Estimated by a model fitted to DFT

## monoclinic HfO2, interstitial Fe [+3]
surrogate r2SCAN results
kinetic barrier to long-range diffusion: 3.29 eV

## germanium, Cl_Ge-Ti_Ge pair
estimated HSE06 results
pair binding energy at total charge -1: 0.97 eV

## diamond, complex of one N atom in an interstitial position and a single Si atom replacing C at nearest-neighbour separation
ML-estimated HSE06 results
remark: shallow levels aren't counted
+1/0 thermodynamic level (from VBM): 1.77 eV

## α-quartz GeO2 (P3121), substitutional Fe on the Ge site immediately neighbouring Se occupying one O site
ML-HSE06 results
binding energy for all-neutral constituents: 0.75 eV

## diamond cubic Si (Fd-3m, no. 227), chlorine on a lattice site complexed with the vanadium interstitial
surrogate HSE06 hybrid DFT results
remark: shallow levels aren't counted
(+/0) charge transition level above the VBM: 0.67 eV

## hexagonal La2O3, complex of germanium in place of one lanthanum atom and phosphorus at an oxygen site
surrogate HSE06 results
remark: shallow levels aren't counted
transition level above valence band (+6/+4): 1.93 eV

## theta-Al2O3, Sn_Al-Zn_Al complex
ML-HSE06 results
remark: shallow levels aren't counted
energy of the +1/0 transition below the conduction band bottom: 6.12 eV

## Y3Al5O12, interstitial B atoms in charge state +1, garnet
ML-r2SCAN results
diffusion barrier: 1.27 eV

## InGaZnO4 (P2/m), Sb_Ga-F_i pair, an ordered alloy
surrogate HSE06 results
remark: shallow levels aren't counted
+2/+1 ionization level above the VBM: 0.14 eV

## hafnon, HfSiO4, nearest-neighbor pair of a fluorine atom occupying an oxygen site and a Cu_Hf substitution
ML-HSE06 results
neutral binding energy: 6.57 eV

## wurtzite AlN (P63mc), Li_Al-Ni_Al pair
ML-predicted HSE06 results
remark: shallow levels aren't counted
-2/-3 level relative to the VBM: 2.76 eV

## beta-Ga2O3 (C2/m), interstitial Co next to interstitial vanadium (V, which isn't a vacancy)
surrogate HSE06 results
E$_b$ (neutral pair from neutral constituents, energy cost of separating the pair): 0.4 eV

## zinc-blende GaAs, complex of a Ba_Ga substitution and a Br_As substitution
ML-estimated HSE06 results
energy lowering upon pairing, Ba_Ga(-1) + Br_As(0) → Ba_Ga–Br_As(-1): 0.75 eV

## cubic Sc2O3 (Ia-3), substitutional La on the Sc site directly beside one Be atom in place of a host Sc atom
ML-predicted HSE06 results
binding energy in the neutral charge state: 0.72 eV

## wurtzite GaN, Be at an interstitial site immediately neighbouring a single N interstitial
estimated HSE06 results
binding energy (positive if they attract) (Be_i(+2) + N_i(-1) → Be_i–N_i(+1)): 2.66 eV

## zinc-blende GaSb (F-43m), Ag_Ga-Te_Sb complex
ML-HSE06 results
binding energy (Fermi level at mid-gap): 0.72 eV

## wurtzite BeO, As in interstitial configuration, q = 0
ML-estimated HSE06 results
activation energy for migration: 1.01 eV

## bixbyite In2O3, substitutional Ag on the In site directly beside La occupying one In site
ML-predicted HSE06 results
energy gain upon Ag_In(+1) + La_In(0) → Ag_In–La_In(+1): 0.34 eV

## rutile SnO2 (P42/mnm), nearest-neighbor pair of a cadmium atom occupying a tin site and a calcium atom occupying a tin site
ML-HSE06 results
binding energy in the neutral charge state: 1.35 eV

## 4H-SiC, C on Si's site next to Pd on Si's site
estimated HSE06 results
pair binding energy at total charge -2: 0.15 eV

## monoclinic ZrO2, Cu_Zr-V_Zr complex
ML-predicted HSE06 results
remark: shallow levels aren't counted
ε(-5/-6) − E_V: 2.91 eV

## cubic Y2O3, complex of an As_O substitution and a zirconium atom occupying an yttrium site
ML-HSE06 results
remark: shallow levels aren't counted
ε(+3/+2) − E_V: 1.66 eV

## Si3N4, interstitial Al atom in the -1 charge state, β-phase
ML-estimated r2SCAN results
migration enthalpy: 0.52 eV

## zinc-blende ZnSe (F-43m), Nb_Zn-O_Se complex
ML-HSE06 results
binding energy (positive if they attract) (Nb_Zn(+1) + O_Se(0) → Nb_Zn–O_Se(+1)): 0.27 eV